Machine-learning estimates, not calculations

ML-predicted HSE06 hybrid DFT predicts that lithium in an interstitial position next to a carbon dopant on an aluminum site in corundum (Al2O3) (remark: shallow levels aren't counted) has an E(0/2-) - E_VBM of 5.53 eV.

estimated HSE06 hybrid DFT gives Al on Ti's site next to As on Sr's site in tetragonal SrTiO3 in I4/mcm (remark: shallow levels aren't counted) an E(0/2-) - E_VBM of 2.83 eV.

ML-HSE06 hybrid DFT gives iron in an interstitial position next to fluorine in an interstitial position in wurtzite BeO in P6_3mc (remark: shallow levels aren't counted) an E(3+/2+) - E_VBM of 0.14 eV.

ML-predicted HSE06 hybrid DFT predicts that sodium in an interstitial position next to manganese in an interstitial position in rutile SnO2 in P4_2/mnm (remark: shallow levels aren't counted) has an E(5+/4+) - E_VBM of 0.38 eV.

ML-predicted HSE06 hybrid DFT predicts that a silicon dopant on an oxygen site next to a silicon dopant on a lanthanum site in hexagonal La2O3 in P-3m1 (remark: shallow levels aren't counted) has an E(5+/3+) - E_VBM of 2.63 eV.

ML-estimated HSE06 hybrid DFT gives nitrogen in an interstitial position next to a gallium dopant on a zirconium site in monoclinic ZrO2 (remark: shallow levels aren't counted) an E(2+/+) - E_VBM of 1.56 eV.

ML-HSE06 hybrid DFT predicts that an arsenic vacancy next to a germanium dopant on a boron site in zinc-blende BAs (remark: shallow levels aren't counted) has an E(0/-) - E_VBM of 1.66 eV.

ML-estimated HSE06 hybrid DFT predicts that Ta on Ga's site next to Ti on Ga's site in β-Ga2O3 in C2/m (remark: shallow levels aren't counted) has an E(2+/+) - E_VBM of 3.27 eV.

estimated HSE06 hybrid DFT gives nitrogen in an interstitial position next to an aluminum dopant on a hafnium site in monoclinic HfO2 in P2_1/c (remark: shallow levels aren't counted) an E(4+/2+) - E_VBM of 0.43 eV.

ML-predicted HSE06 hybrid DFT predicts that an antimony dopant on a gallium site next to a germanium dopant on a gallium site in gallium nitride GaN (remark: shallow levels aren't counted) has an E(2+/+) - E_VBM of 3 eV.

ML-predicted HSE06 hybrid DFT gives C on B's site next to Sn on B's site in BN in F-43m (remark: shallow levels aren't counted) an E(2+/0) - E_VBM of 3.89 eV.

ML-HSE06 hybrid DFT gives a tellurium dopant on an arsenic site next to a tantalum dopant on a gallium site in gallium arsenide GaAs (remark: shallow levels aren't counted) an E(2+/+) - E_VBM of 0.4 eV.

surrogate HSE06 hybrid DFT predicts that a sodium dopant on a lanthanum site next to a magnesium dopant on an aluminum site in rhombohedral LaAlO3 in R-3c (remark: shallow levels aren't counted) has an E(-/2-) - E_VBM of 0.78 eV.

estimated HSE06 hybrid DFT predicts that a tellurium dopant on an oxygen site next to an arsenic dopant on an oxygen site in alpha-quartz SiO2 in P3_221 (remark: shallow levels aren't counted) has an E(0/-) - E_VBM of 4.29 eV.

estimated HSE06 hybrid DFT predicts that Ga on P's site next to Y on In's site in zinc-blende InP in F-43m (remark: shallow levels aren't counted) has an E(2+/+) - E_VBM of 0.07 eV.

ML-HSE06 hybrid DFT predicts that carbon in an interstitial position next to a tin dopant on a germanium site in zinc-blende Si0.5Ge0.5 (chemically ordered alloy) (remark: shallow levels aren't counted) has an E(0/-) - E_VBM of 0.92 eV.

ML-HSE06 hybrid DFT predicts that a fluorine vacancy next to a silicon dopant on a calcium site in fluorite CaF2 (remark: shallow levels aren't counted) has an E(+/0) - E_VBM of 7.35 eV.

surrogate HSE06 hybrid DFT predicts that Mg on Si's site next to Se on Si's site in diamond cubic Si in Fd-3m (remark: shallow levels aren't counted) has an E(+/0) - E_VBM of 0.08 eV.

ML-predicted HSE06 hybrid DFT predicts that fluorine in an interstitial position next to a phosphorus dopant on an oxygen site in magnesium oxide MgO (remark: shallow levels aren't counted) has an E(+/0) - E_VBM of 2.09 eV.

estimated HSE06 hybrid DFT gives a sodium dopant on a hafnium site next to a calcium dopant on a zirconium site in ordered Hf0.5Zr0.5O2 in Pc (chemically ordered alloy) (remark: shallow levels aren't counted) an E(3-/5-) - E_VBM of 2.06 eV.

ML-predicted HSE06 hybrid DFT gives chlorine in an interstitial position next to substitutional magnesium in cubic diamond (C) (remark: shallow levels aren't counted) an E(0/-) - E_VBM of 2.66 eV.

estimated HSE06 hybrid DFT gives Ge on Si's site next to Pt on C's site in 4H-SiC in P63mc (remark: shallow levels aren't counted) an E(3+/2+) - E_VBM of 0.12 eV.

ML-estimated HSE06 hybrid DFT predicts that hydrogen in an interstitial position next to a carbon dopant on a titanium site in anatase (TiO2) (remark: shallow levels aren't counted) has an E(2+/+) - E_VBM of 0.59 eV.

ML-predicted HSE06 hybrid DFT gives a sodium dopant on a zinc site next to a sodium dopant on a zinc site in zinc oxide ZnO (remark: shallow levels aren't counted) an E(-/2-) - E_VBM of 0.49 eV.